Estimates, from a fitted model

For each compound: ML-estimated average atomic volume [Å³]; ML-estimated total thermal conductivity [W/mK]; ML-estimated formation enthalpy [eV/atom]; ML-estimated bulk modulus B [GPa]; ML-estimated Debye θ [K]
Y4BaSe7 = 27.1, 1.23, -2.18, 58, 241
KSi0.7Ir0.3HO3 = 13.35, 1.55, -2.07, 38.0, 329
FeNdNO (P4/nmm) = 13.56, 5.5, -1.89, 130, 381
CrLiSe2 = 18.20, 1.75, -1.02, 52, 286
C8H2Cl4Li2O6Pb (C2/c) = 14.76, 1.71, -0.85, 18.4, 229
RbSn2As3O12 = 14.75, 4.39, -1.72, 54, 369
Er0.27Sc2.73In = 23.6, 6.0, -0.45, 66, 293
Cu3K3As2 = 24.7, 1.69, -0.35, 26.6, 213